Calculated results with some random noise added

A vacancy of C next to a vacancy of C in C (Fd-3m) was studied in approximate HSE06, where its ε(2+/1+) − Ev equals 0.7 eV.

The (V(Al)–H(i)) defect complex in α-aluminum(III) oxide (R-3c) was studied in approximate HSE06 (remark: v_Al can rearrange into a lower defect), where its pairing energy (V(Al)^2- + H(i)^1+ -> (V(Al)–H(i))^1-, positive if bound) equals 2.76 eV.

Within approximate HSE06, the (O(S)–Ta(W)) defect complex in 2H-tungsten(IV) sulfide is found to have a pairing energy (neutral pair from neutral constituents, positive if bound) of 0.42 eV.

The (V(Si)–Li(i)) defect complex in alpha-quartz silicon(IV) oxide was studied in approximate HSE06 (remark: the host may rearrange around v_Si–Li_i(0)), where its pairing energy (neutral pair from neutral constituents, positive if bound) equals 5.17 eV.

The complex formed by carbon on the silicon site and silicon-site vanadium in 4H-carborundum (P6_3mc) was studied in approximate HSE06, where its pairing energy (EF at the CBM, positive if bound) equals 0.15 eV.

Palladium interstitial migration in α-quartz germanium(IV) oxide (charge state 0) was studied in approximate r2SCAN, where its barrier to migration in the [0 0 1] direction equals 0.55 eV.

Within approximate HSE06, the (W(Hf)–Y(Hf)) defect complex in monoclinic hafnium(IV) oxide (P2_1/c) is found to have a pairing energy (W(Hf)^0 + Y(Hf)^1- -> (W(Hf)–Y(Hf))^1-, positive if bound) of 0.37 eV.

Within approximate HSE06, the (In(Sn)–V(O)) defect complex in tetragonal tin(II) oxide is found to have an ε(1+/1−) − Ev of 1.27 eV.

Within approximate HSE06, Sn on In's site next to W on In's site in InGaZnO4 (P2/m) (an ordered alloy) is found to have a pairing energy (Sn(In)^1+ + W(In)^2+ -> (Sn(In)–W(In))^3+, positive if bound) of -0.62 eV.

Within approximate HSE06, the (B(Ga)–Ca(Ga)) defect complex in wurtzite gallium mononitride (P6_3mc) is found to have an ε(1+/0) − Ev of -0.12 eV.

Bromine interstitial migration in ordered zinc-blende SiGe (charge state -1) was studied in approximate HSE06, where its three-dimensional migration energy equals 1.72 eV.

Within approximate HSE06, Zn on Si's site next to Zn on Si's site in diamond cubic Si (Fd-3m) is found to have a pairing energy (Zn(Si)^0 + Zn(Si)^0 -> (Zn(Si)–Zn(Si))^0, positive if bound) of 1.74 eV.